These calculated values have been blurred a little, so none is exact

Interstitial H atoms in charge state +1 in β-Ga2O3 was studied in approximate r2SCAN, where its migration barrier (along [0 1 0]) equals 0.36 eV.
Within approximate HSE06, the -3 state of Fe on the Ga site paired with a Ga vacancy in GaN (wurtzite, unpaired electrons: 5) is found to have a diffusion barrier (within the (0 0 1) plane) of 2.68 eV.
Within approximate r2SCAN, He_int(0) in Sc2O3 (bixbyite) is found to have a migration energy (in all three dimensions) of 0.63 eV.
Diffusing Zr interstitials in the +2 charge state in bulk hexagonal BN (unpaired electrons: 2) was studied in approximate r2SCAN, where its migration barrier (within the (0 0 1) plane) equals 1.03 eV.
Within approximate HSE06, Fe(i) with charge +2 in ZnO (wurtzite, unpaired electrons: 4) is found to have a migration barrier (within the (0 0 1) plane) of 0.46 eV.
B(i)(+1) in Si3N4 (β-phase) was studied in approximate r2SCAN, where its hopping barrier for long-range diffusion (along [0 0 1]) equals 1.2 eV.
Within approximate HSE06, Ta on interstitial sites, q = +2 in litharge-type SnO (unpaired electrons: 1) (remark: r2SCAN's barrier changed by +0.33 eV from the smaller supercell to the larger, so it may not be converged in the cell's size; In r2SCAN a form with the displaced host atom further from the guest, or the host further rearranged, lies up to 0.5 eV below the lowest compact form) is found to have a hopping barrier for long-range diffusion (within the (0 0 1) plane) of 2.08 eV.
Cr in interstitial configuration carrying total charge 0 in Al2O3 [C2/m] (θ-phase, unpaired electrons: 4) was studied in approximate r2SCAN, where its migration barrier (along [0 1 0]) equals 0.11 eV.
Within approximate r2SCAN, aluminum migration by the vacancy mechanism in C [Fd-3m] (diamond-cubic, on C's site, paired with a vacancy of C, charge -2, unpaired electrons: 1) (remark: The r2SCAN search in the smaller supercell gave a path whose top lies 0.2 eV above this path's highest saddle in that same cell) is found to have a migration enthalpy (in all three dimensions) of 7.05 eV.
F on interstitial sites carrying total charge +1 in TiO2 [P42/mnm] (rutile) was studied in approximate r2SCAN (remark: At the highest saddle the closed shell isn't the lowest electronic state), where its kinetic barrier to long-range diffusion (along [1 -1 0]) equals 2.3 eV.
Interstitial Ni atoms [0] in HfSiO4 [I41/amd] (zircon-type) was studied in approximate r2SCAN, where its kinetic barrier to long-range diffusion (along [0 0 1]) equals 0.01 eV.
Interstitial Ru diffusion in GaP [F-43m] (zinc-blende, charge +2) was studied in approximate HSE06 (remark: At the highest saddle the closed shell isn't the lowest electronic state; If the spin changes on the way, to 2 unpaired electrons, the barrier in r2SCAN in the smaller cell could be as low as 1.57 eV), where its energy barrier for diffusion (excluding formation) (in all three dimensions) equals 1.91 eV.
N in interstitial configuration, q = +1 in GeO2 (rutile) was studied in approximate HSE06, where its kinetic barrier to long-range diffusion (in all three dimensions) equals 0.57 eV.
Within approximate r2SCAN, F_i, q = -1 in AlAs (zinc-blende) is found to have a diffusion barrier (in all three dimensions) of 1.64 eV.
Cr(i) in charge state +3 in fluorite CaF2 (unpaired electrons: 3) was studied in approximate r2SCAN, where its migration barrier (in all three dimensions) equals 1.74 eV.
F_i in charge state -1 in GaSb (zinc-blende) was studied in approximate r2SCAN, where its migration barrier (in all three dimensions) equals 0.63 eV.